Calculated results with some random noise added

We ran approximate r2SCAN meta-GGA on Ag diffusing interstitially in HfO2 (P2_1/c) (monoclinic, 1+ charge state) and found that its migration barrier in all three dimensions is 2.73 eV.
We ran approximate HSE06 hybrid DFT on a Be_B-Be_B pair in cubic BN (remark: a level of Be_B–Be_B(0) may be missing) and found that its (1-/0) charge transition level above the VBM is 0.66 eV.